Estimated by a model fitted to DFT

a Bi (0001)/ZnGeP2 (110) junction was studied in surrogate r²SCAN+rVV10 (remark: this method failed a lab check: work of separation), where its ideal work of separation equals 0.5 J/m².
a FeCo (110)/LiPb (10-11) junction was studied in surrogate r²SCAN+rVV10, where its ideal work of separation equals 2.09 J/m².
the Ga (010)/α-cristobalite-type SiO2 (001) interface was studied in surrogate r²SCAN+rVV10 (remark: this method failed a lab check: a work of adhesion's change between two substrates), where its ideal work of separation equals 1.6 J/m².
Within surrogate r²SCAN+rVV10, the K (110)/B-terminated ZrB2 (0001) interface (remark: this method has passed no lab check, and failed one on pairs that react) is found to have an ideal work of separation of 2.07 J/m².
Within surrogate r²SCAN+rVV10, a Hf (0001)/CuAl2 (110) junction is found to have an ideal work of separation of 3.51 J/m².
a Hf2S (10-12)/Au (110) junction was studied in surrogate r²SCAN+rVV10, where its ideal work of separation equals 3.78 J/m².
Within surrogate r²SCAN+rVV10, Fm-3m Au(110) on F-43m GaAs(100) (remark: this method failed a lab check: work of separation) is found to have an ideal work of separation of 1.74 J/m².
Within surrogate r²SCAN+rVV10, an YScO3 (001)/TbNiSb (110) junction is found to have an ideal work of separation of 1.55 J/m².
a ZrC (100)/InSb (100) junction was studied in surrogate r²SCAN+rVV10 (remark: this method failed a lab check: work of separation), where its ideal work of separation equals 1.02 J/m².
Within surrogate r²SCAN+rVV10, a SrN2O6 (110)/LaCrO3 (100) junction is found to have an ideal work of separation of 0.89 J/m².
Fd-3m Bi2Ir2O7(100) on P42/mnm IrO2(110) was studied in surrogate r²SCAN+rVV10, where its ideal work of separation equals 1.83 J/m².
Within surrogate r²SCAN+rVV10, a ScAl3 (111)/NdSe (100) junction is found to have an ideal work of separation of 1.4 J/m².
Within surrogate r²SCAN+rVV10, Ibam SiS2(010) on R-3m Ca2PI(10-14) is found to have an ideal work of separation of 0.23 J/m².
Within surrogate r²SCAN+rVV10, a VB2 (10-12)/Cu2CdSnTe4 (001) junction (remark: this method failed a lab check: work of separation) is found to have an ideal work of separation of 2.07 J/m².
a ThOTe (001)/V2Se9 (110) junction was studied in surrogate r²SCAN+rVV10, where its ideal work of separation equals 0.2 J/m².
the NiAl (110)/ZrSiO4 (101) interface was studied in surrogate r²SCAN+rVV10 (remark: this method failed a lab check: a work of adhesion's change between two substrates), where its ideal work of separation equals 1.14 J/m².